Estimated by a model fitted to DFT

## monoclinic HfO2 (space group P21/c), substitutional Li on the Hf site and N at an interstitial site side by side
ML-predicted HSE06 results
remark: shallow levels aren't counted
E(0/-1) − E_VBM: 2.11 eV